We used a machine-learned model to estimate what the named method would give for every value below; these are not calculations or measurements. Some random noise has been added.

Note that the surrogate r2SCAN relaxed interfacial work of separation for Pd (111) deposited over 8.3 atoms/nm² of F on Mo<sub>2</sub>C (101) (remark: not checked against measurements) is about 0.53 J m-2.
Note that the surrogate r2SCAN relaxed work of separation for an overlayer of Rh (111) on LaAlO<sub>3</sub> (10-14) with S at an areal density of 7.4 nm^-2 at the buried interface (remark: not checked against measurements) is 0.18 J m-2.
The surrogate HSE06 functional places the binding energy (positive if they attract) (between neutral defects) for Nb on Ti's site next to interstitial Li in anatase TiO2 (I41/amd) at 0.5 eV.
The entry for the La<sub>0.8</sub>Si<sub>0.2</sub>O<sub>1.6</sub>/Si (100) heterointerface hosting Ge on the Si sublattice (remark: an idealized interface; a learned potential made the glass) records the surrogate r2SCAN interfacial dopant segregation energy as -0.1 eV.
Within the surrogate r2SCAN approximation, the relaxed separation work for Pt (001)/O-terminated PdCoO<sub>2</sub> (0001) with 1.00 ML of B between film and substrate (remark: not checked against measurements) takes the value 3.7 J m-2.
For Al on the Si sublattice at the boundary between Si (110) and a film of In (remark: an idealized interface), the segregation energy per atom (most stable interface position minus a position inside the semiconductor) expected from surrogate r2SCAN is -0.96 eV.
Result for a defect pair of a vacancy on the gallium sublattice and a boron substitutional on zinc in IGZO (InGaZnO4) (P2/m, ordered arrangement of the alloy atoms), surrogate HSE06 level, binding energy (positive if they attract) (between neutral defects): about 2.8 eV.
Q: What is the surrogate r2SCAN minimum segregation energy (interface minus semiconductor interior, at the most favourable site) for a single H interstitial at the plane of contact between NiAs<sub>2</sub> (relaxed from COD 9012572) and Si (100) (remark: an idealized interface)? A: -1.1 eV.
Q: What is the surrogate HSE06 binding energy E_b for neutral defects (positive if bound) for the boron–hydrogen complex (B_Ge–H_i) in zinc blende Si0.5Ge0.5 (chemically ordered alloy)? A: 1.88 eV.
We report the surrogate r2SCAN work of separation after relaxation for CuZn (110) in contact with Zr-terminated Zr<sub>2</sub>SnC (0001) across an interface containing Zr at a coverage of 0.56 ML (remark: not checked against measurements) as about 2.93 J m-2.
In the surrogate r2SCAN+rVV10 description of W (110) on PtSi (111) with F at 1/2 monolayer coverage where the two meet (remark: this method has passed no lab check, and failed one on pairs that react), the relaxed work of adhesion is 1.3 J m-2.
Method: surrogate r2SCAN+rVV10; property: relaxed separation energy per unit area; structure: a layer of In (101) on a substrate of LiNbO<sub>3</sub> (11-20) with 1.22 ML of H sandwiched between them (remark: this method failed a lab check: a work of adhesion's change between two substrates); value: about 0.40 J m-2.
Surrogate HSE06 puts the binding energy (positive if they attract) (between neutral defects) for Re on Al's site next to interstitial Zr in wurtzite AlN (P63mc) at 2.4 eV.
The surrogate HSE06 number for the E_bind (neutral pair from neutral constituents, positive = bound) of N on Si's site next to interstitial O in zinc-blende SiGe (F-43m, an ordered alloy) is 1.2 eV.
